Surrogate-model predictions

1. Ni, As_Ni bound to a nearest-neighbour Ni vacancy, fcc: ML-r2SCAN energy barrier for diffusion (excluding formation) 1.21 eV
2. HfZrO4 (space group Pc), substitutional In on the Zr sublattice next to a Mg_Hf substitution, an ordered alloy: estimated HSE06 (remark: shallow levels aren't counted) 0/-1 ionization level above the VBM 1.01 eV